Properties predicted by machine learning for possibly hypothetical materials:

SrLaCuSe3 [Pnma] by ML-DFT-r2SCAN -> r2SCAN electronic dielectric constant 6.75
LaBO3 [Pmma] by ML-DFT-HSE06 -> electronic contribution to the dielectric constant 3.41
O₅Sc₂Ti [Pnma, no. 62] by ML-DFT-HSE06 -> electronic contribution to the dielectric constant 4.51
FeSe₈Ta₂Zn₂ [P4/nbm, no. 125] by ML-DFT-HSE06 -> electronic contribution to the dielectric constant 7.60
La2Cs2O2SeS [P4mm] by ML-DFT-r2SCAN -> electronic contribution to the dielectric constant 4.26
IIr₂O₄Tb [P4/mmm, no. 123] by ML-DFT-r2SCAN -> electronic contribution to the dielectric constant 8.1
Al₇BiLa₂₄N₃₂ [P1, no. 1] by ML-DFT-r2SCAN -> r2SCAN electronic dielectric constant 7.62
Co3ZnS4 [P-43m] by ML-DFT-r2SCAN -> r2SCAN electronic dielectric constant 7.42
B₂Cu₂KLaS₆ [P1, no. 1] by ML-DFT-HSE06 -> electronic contribution to the dielectric constant 4.61
Cs₂HfO₁₄SnTe₃ [Cmmm, no. 65] by ML-r2SCANh -> electronic contribution to the dielectric constant 3.68
C₂₂H₃₀NiS₄ [P-1, no. 2] by ML-DFT-r2SCAN -> r2SCAN electronic dielectric constant 3.35
AsAuK₂S₄ [P2₁/m, no. 11] by ML-DFT-r2SCAN -> r2SCAN electronic dielectric constant 4.47
AlGa₂Ni₅O₄Po₈ [R-3m, no. 166] by ML-PBEsol+U -> electronic contribution to the dielectric constant 15.1
MoO3 [R3] by ML-DFT-HSE06 -> electronic contribution to the dielectric constant 4.71
Ni(VO)₂(PO₄)₂·4H₂O [I4/m, no. 87] by ML-r2SCAN+U and HSE06 -> electronic contribution to the dielectric constant 2.86
S₅Sn₂Tl₂ [Pma2, no. 28] by ML-r2SCAN and r2SCAN+rVV10 -> electronic contribution to the dielectric constant 7.30
In2Ag3Hg6BSe12 [Fddd] by ML-r2SCAN and r2SCAN+rVV10 -> electronic contribution to the dielectric constant 9.8
Al₅La₃S₁₂ [Ia-3d, no. 230] by ML-DFT-HSE06 -> electronic contribution to the dielectric constant 5.46
InS₆Sr₃Y [R-3c, no. 167] by ML-r2SCAN and r2SCAN+rVV10 -> electronic contribution to the dielectric constant 5.30
C₆N₆Rb₃Rh [P2₁/c, no. 14] by ML-DFT-HSE06 -> electronic contribution to the dielectric constant 2.29
low-cristobalite GaO₄P by ML-DFT-HSE06 -> electronic contribution to the dielectric constant 2.38
AgF₈K₄Rb₃ [C2/m, no. 12] by ML-DFT-HSE06 -> electronic contribution to the dielectric constant 2.02
Ni₂O₈SrV₂ [R-3, no. 148] by ML-DFT-HSE06 -> electronic contribution to the dielectric constant 4.09
Ag₃NaS₈Sc₄ [R-3m, no. 166] by ML-DFT-r2SCAN -> r2SCAN electronic dielectric constant 7.64